ML-r2SCAN meta-GGA predicts that the (210) surface of IrB (P213) has a surface energy σ of 2.17 J m⁻².
ML-r2SCAN meta-GGA gives the (0001) facet of rhombohedral MgAl₂ZrN₄ (R-3m, No. 166) a surface energy σ of 1.44 J m⁻².
ML-DFT (PBEsol) gives the (10-11) facet of hexagonal Zr₂SiC (P6₃/mmc, No. 194) a surface energy σ of 2.06 J m⁻².
ML-r2SCAN meta-GGA gives the (01-12) facet of rhombohedral Y₂(SeO₄)₃ (R-3c, No. 167) a surface energy σ of 0.45 J m⁻².